Estimated by a model fitted to DFT

Formula, Space group, System, Method, Remark, Result
wurtzite GaN, P63mc, Ca_Ga substitution next to Si in place of one N atom, ML-estimated HSE06, -, binding energy associated with Ca_Ga(-1) + Si_N(0) → Ca_Ga–Si_N(-1) 0.06 eV
diamond, -, "substitutional O on the C sublattice next to an extra, interstitial Mn atom", surrogate HSE06, -, Fermi-level-dependent binding energy at the conduction band's bottom 5.32 eV
SiC, -, "interstitially diffusing N in charge state +1, 4H", estimated r2SCAN, -, diffusion barrier 2.41 eV
rutile TiO2, -, interstitial Na atom next to interstitial Fe, estimated HSE06, -, "complex binding energy, Fe_i(+3) + Na_i(+1) → Fe_i–Na_i(+4) -0.01 eV"
monoclinic HfO2, -, Li_Hf-H_i pair, ML-HSE06, -, binding energy (positive if they attract) (Li_Hf(-3) + H_i(+1) → Li_Hf–H_i(-2)) 1.64 eV
GaSb, F-43m, "migration of interstitial tungsten, zinc-blende, charge +2", ML-r2SCAN, -, diffusion barrier 1.2 eV
rutile SnO2, -, As_O-Mn_Sn pair, ML-HSE06, shallow levels aren't counted, thermodynamic charge transition level (0/-1) from the valence band 2.59 eV
"Hf0.5Zr0.5O2 in hafnia's polar orthorhombic form, with Hf and Zr in alternate (001) planes", -, Fe-on-Hf substitution and H at an interstitial site side by side, ML-HSE06, shallow levels aren't counted, transition level for +2/+1 relative to the VBM 0.56 eV
2H-MoS2, -, Be on Mo's site next to Cl on S's site, ML-HSE06, -, binding energy (positive if they attract) (Be_Mo(-2) + Cl_S(+1) → Be_Mo–Cl_S(-1)) 1.67 eV
alpha-Al2O3, R-3c, single P atom replacing O and a vacancy on the Al sublattice on neighbouring sites, ML-predicted HSE06, shallow levels aren't counted, transition level above valence band (0/-1) 3.18 eV
hexagonal La2O3, P-3m1, complex of N on the O sublattice and a single Si atom replacing La at nearest-neighbour separation, ML-predicted HSE06, -, binding energy (positive if they attract) (N_O(+2) + Si_La(+1) → N_O–Si_La(+3)) 0.9 eV
monoclinic ZrO2, P21/c, one P atom in place of a host Zr atom next to the S_O substitutional defect, ML-predicted HSE06, shallow levels aren't counted, energy of the +5/+3 transition above the valence band top 1.51 eV
rutile GeO2, P42/mnm, first-neighbour pair formed by Co at an interstitial site and the Mg-on-Ge substitution, ML-estimated HSE06, -, binding energy for all-neutral constituents 6.47 eV
Y2O3, Ia-3, "0 state of the Co interstitial, bixbyite", estimated r2SCAN, -, rate-limiting migration barrier 0.83 eV
ZnTe, F-43m, "0 state of Mo_i, zinc-blende", estimated r2SCAN, -, migration barrier 0.99 eV
zinc-blende AlAs, F-43m, Li_Al substitution next to interstitial Mn, estimated HSE06, shallow levels aren't counted, "+1/0 level, VBM-referenced 0.37 eV"